Approximate values from a learned model for known or invented materials (not first-principles results)

We ran ML-DFT (r2SCAN) on W65Si26Nb9 metallic glass (remark: a learned potential made the glass) and found that its energy of formation ΔEf is 0.12 eV per atom.
When amorphous 56.5Ta2O5-38.7MgO-4.8Al2O3 (mol%) is calculated with ML-r²SCAN+rVV10 (remark: a learned potential made the glass), the energy of formation ΔEf is -3.05 eV per atom.
We ran ML-r²SCAN+rVV10 on amorphous 89.1HfO2-7.3TiO2-3.6Ta2O5 (mol%) (remark: a learned potential made the glass) and found that its energy of formation ΔEf is -3.66 eV per atom.
When a-Sb50Ge8Se42 is calculated with ML-r²SCAN+rVV10 (remark: a learned potential made the glass), the energy of formation ΔEf is -0.07 eV per atom.
When amorphous 35.2Ta2O5-28.7Bi2O3-36.1SiO2 (mol%) is calculated with ML-r²SCAN+rVV10 (remark: a learned potential made the glass), the energy of formation ΔEf is -2.55 eV per atom.
When a-Ge13Si5S82 is calculated with ML-r²SCAN+rVV10 (remark: a learned potential made the glass), the energy of formation ΔEf is -0.16 eV per atom.
We ran ML-r²SCAN+rVV10 on amorphous As65Ti16B12Al7 oxide (remark: a learned potential made the glass) and found that its energy of formation ΔEf is -2.02 eV per atom.
When amorphous 51.1TiO2-40.2HfO2-8.7Ga2O3 (mol%) is calculated with ML-r²SCAN+rVV10 (remark: a learned potential made the glass), the energy of formation ΔEf is -3.29 eV per atom.